Estimates, from a fitted model

Columns: ML-estimated lattice constant a [Angstrom]; ML-estimated bulk modulus B [gigapascals]
CePt2Sn [P63/mmc]: 4.510 122
ordered Li0.5Rb0.5GaS2 [No. 122]: 6.45 39.8
EuMg0.4Mn1.6Sb2 [No. 164]: 4.603 38.2
Ba2.4Sr3.6Ni5O15 [No. 155]: 9.20 116
GdCo2.05Pt2.95 [No. 191]: 4.616 177
ZrC0.35S0.65 [No. 225]: 3.801 166
Ru0.6Pt0.4 [No. 225]: 3.351 292
Ag0.9As0.1 [P63/mmc]: 8.06 91
PrRuSn3 [No. 107]: 5.141 84
Zn0.61Fe0.39Cu2GeSe4 [No. 121]: 5.683 66
AuCuMoNiPd [No. 225]: 4.270 192
In13Ir3 [R-3c]: 8.25 77
NaO3Pd2 [No. 166]: 4.904 87
Lu31Pt20 [No. 140]: 8.17 106
Co7Rh [No. 225]: 4.552 189
LiAlCo2O4 [P4/nmm]: 3.740 136
LiCo0.71Ga0.29O2 [No. 166]: 3.122 150
Ba0.87Li0.13O2 [No. 139]: 4.483 69
Na4.9Eu1.1GaAs4 [No. 186]: 8.42 31.5
LaFe1.87Ni0.13Si2 [No. 139]: 3.999 114
Co2Ti0.9Sn1.1 [No. 225]: 6.161 162
F8Li3Ta [No. 139]: 4.813 46.8
Cs4I2O [No. 139]: 5.907 12.2
Bi2BrInO4 [No. 123]: 3.843 75
Sr2Se0.05Co0.95WO6 [No. 87]: 5.594 148
Ag0.95Cu0.05BrF6 [P-4c2]: 6.48 15.6
Cu0.94Si0.06 [No. 225]: 6.76 144
Tl4Pd3O10 [I-42d]: 7.56 146
Sr2Ag0.2Tl0.8CuO5.24 [No. 123]: 4.008 108
Cu3F6O6Sb4 [No. 217]: 8.99 61
AgAs2C2K [No. 163]: 6.69 16.8
ordered Mg0.25Zn0.75 [No. 194]: 5.923 63